All results below come from a machine-learned surrogate that estimates what the named method would give; none is a calculation or measurement. Some random noise has been added.

Estimated pair binding energy for a complex of an extra Ti atom between lattice sites and a single H atom replacing N at nearest-neighbour separation in bulk hexagonal BN (remark: all defects neutral) (surrogate HSE06): 3.6 eV.
The surrogate HSE06 pair binding energy for one vanadium atom in place of a host La atom as a nearest neighbour of Mo substituting for La in hexagonal La2O3 (remark: all defects neutral) is -0.3 eV.
Modelling WS2 (P63/mmc) with one Ru atom in place of a host W atom sitting right next to the F_i defect with surrogate HSE06, one finds that the binding energy (separated minus paired, all defects neutral) is 0.81 eV.
For N at a site normally held by S immediately neighbouring Mg occupying one Zn site in ZnS, the surrogate HSE06 pairing energy (isolated neutral defects minus neutral pair, positive if bound) is about 1.3 eV.
Method: surrogate HSE06; property: pair binding energy (energy of the isolated neutral defects minus that of the neutral pair); structure: one F atom in an interstitial position directly beside one Mg atom in place of a host La atom in La2O3 (P-3m1); value: 1.1 eV.
For the neutral-state binding energy for a defect pair in bixbyite Sc2O3 with the V_Sc defect next to Zn substituting for Sc, the surrogate HSE06 value is -0.94 eV.
With the surrogate HSE06 functional, the binding energy for the nearest-neighbour pair of one Mn atom in an interstitial position and substitutional Sb on the Te site in zinc-blende CdTe (remark: all defects neutral) works out to about 1.95 eV.
The defect binding energy (pair and separate parts all uncharged, positive means bound) obtained with surrogate HSE06 for a vacant In site immediately neighbouring Ca at a site normally held by In in In2O3 is -0.3 eV.
The surrogate HSE06 value of the neutral-pair binding energy for N substituting for S as a nearest neighbour of N at a site normally held by S in bulk 2H-WS2 is 0.5 eV.
Turning to a single Y atom replacing Al in the first coordination shell of the C_i defect in AlN, the surrogate HSE06 binding energy (neutral pair relative to its separate neutral parts, positive if bound) amounts to 0.5 eV.
With exchange and correlation described by surrogate HSE06, the neutral-state binding energy for a complex of As on the P sublattice and an extra Cl atom between lattice sites at nearest-neighbour separation in zinc-blende GaP is about -0.4 eV.
According to surrogate HSE06, the pair binding energy (neutral charge states, negative if unbound) for a pair of adjacent defects in tetragonal SrTiO3 comprising the Sb_O substitutional defect and a single Te atom replacing O equals 1.6 eV.
For a system consisting of a defect pair in litharge-type SnO with one Bi atom in place of a host Sn atom next to one Hf atom in an interstitial position, the surrogate HSE06 association energy (energy released on pairing, with all species neutral) is 1.3 eV.
The surrogate HSE06 value of the binding energy (separated minus paired, all defects neutral) for an interstitial B atom and interstitial Cu in adjacent positions in the C (Fd-3m) lattice is 3.8 eV.
Using surrogate HSE06, we find that the neutral binding energy (referenced to the two isolated neutral defects, positive if pairing is favoured) for one Ti atom in place of a host Al atom with an interstitial Mo atom as its nearest neighbour in α-Al2O3 is about 2.2 eV.
Density functional theory with surrogate HSE06 puts the neutral-pair binding energy for a defect pair in bulk hexagonal BN with F occupying one N site next to one In atom in place of a host B atom at about 5.2 eV.
Turning to Br occupying one S site in the first coordination shell of a single Cu interstitial in zinc-blende ZnS, the surrogate HSE06 neutral-pair binding energy amounts to 0.45 eV.
